Machine-learning estimates, not calculations

surrogate r²SCAN+rVV10 run on cubic LaB6(111) on orthorhombic Ag3Sn(100) finished: separation work = 1.3 J/m²
surrogate r²SCAN+rVV10 run on B2 TbZn(100) on trigonal CaCd2P2(0001) (remark: this method failed a lab check: work of separation) finished: separation work = 1.9 J/m²
surrogate r²SCAN+rVV10 run on γ-Mg2GeO4(110) on tetragonal InGaP2(100) [zincblende (110)] finished: separation work = 1.8 J/m²
surrogate r²SCAN+rVV10 run on hexagonal ZrNi3(10-11) on tetragonal CoPt(101) finished: separation work = 4.1 J/m²